Neural-network predictions for possibly hypothetical materials (not calculations).

* C16H28Co2Cu2O22P4 [P-1]: ML-r2SCAN+rVV10 distance to the next conduction band of its spin 0.1 eV
* ZrMgSr2Se5 [Cmc2_1]: ML-r²SCAN largest shear thickness coupling k2 2 %
* VScP2O7 [P1]: ML-r2SCAN+U shifted to the HSE06 gap predicted onset above band gap 0.07 eV
* Ac3KGeTe3 [R3m]: ML-r2SCAN+SOC r2SCAN gap with the coupling 0.4 eV
* V3Al2La4Ge2O18 [Cc]: ML-r2SCAN+U shifted to the HSE06 gap predicted onset above band gap 0.07 eV
* RhTa4Mg [Cmmm]: ML-r²SCAN elastic constant (C33) 245 GPa
* Zr2GeO [R3m]: ML-r²SCAN interband ε2 (0.75 eV) 35
* La2NI3 [Ibam]: ML-r²SCAN reflectance below the gap 0.15
* CaKRbF4 [I4mm]: ML-r2SCAN shifted to the HSE06 gap onset of direct absorption at 1 per μm 8.3 eV
* CuAu3Y2 [Pmm2]: ML-r²SCAN Poisson ratio 0.40
* Lu4La3AcO12 [C2]: ML-r²SCAN largest longitudinal e 0.2 C/m²
* Rh5Sr2Si4 [Fmmm]: ML-r²SCAN reflectance (633 nm) 52 %
* PbLi2GeSe2O2 [C2]: ML-r²SCAN volume 19 Å³ per atom
* AlAg4F7 [P-1]: ML-r²SCAN hole density of states mass 12 m_e
* Pd2La3Ge4 [C2/c]: ML-r2SCAN+rVV10 states at Fermi level with spin-orbit coupling 0.48 per eV per atom
* MnLi2S2 [Cm]: ML-r2SCAN shifted to the HSE06 gap onset of direct absorption at 10 per μm 4.3 eV
* Ca2Rh4NiAs3 [P-4m2]: ML-r²SCAN mean interband ε2 from 800 to 2500 nm 39
* Sc2YCu2 [R-3m]: ML-r²SCAN Young's modulus 66 GPa
* Os3Ir [P4/m]: ML-r²SCAN interband ε2 (0.5 eV) 57
* Co3Lu2Y2 [R-3m]: ML-r²SCAN lead of parallel spins over the best other order -25 meV per magnetic atom
* Ti3O3N2 [Cmcm]: ML-r²SCAN predicted gap slope with log volume -0.6 eV
* Zn24Sc7Mg16Y [P4/mmm]: ML-r²SCAN interband ε2 (0.5 eV) 106
* Al3IrCa2 [R-3m]: ML-r²SCAN resistivity times mean free path along best axis 13 ×10⁻¹⁶ Ω m²
* Fe5ZrAs [P4/nmm]: ML-r²SCAN magnetisation 1.45 T
* MoZnSr2O6 [R3]: ML-r²SCAN zero point energy 57 meV/atom
* KHf3Si2O25P6 [P-31c]: ML-r2SCAN+U resistivity times mean free path along best axis 163 ×10⁻¹⁶ Ω m²
* Au2Cu5 [C2/m]: ML-r²SCAN absorption of a small sphere in water (700 to 1350 nm) 1.8 μm²/μm³
* Ni2Si (100)/Ba2ZrS4 (001) interface: ML-r2SCAN+rVV10 shortest distance across 2.2 Å
* SnIn4Zn [Pmm2]: ML-r²SCAN daylight through a 10 nm film 13 %
* TiLi4Se4 [I-42m], at 300 K: ML-r²SCAN median lifetime (heat carriers) 22 ps
* Rh3PdLa2P4 [P-4m2]: ML-r²SCAN width of hyperbolic range 0.00 eV
* Pa6CrSb8Mo4P4 [P-62m]: ML-r2SCAN+rVV10 resistivity times mean free path along worst axis 69 ×10⁻¹⁶ Ω m²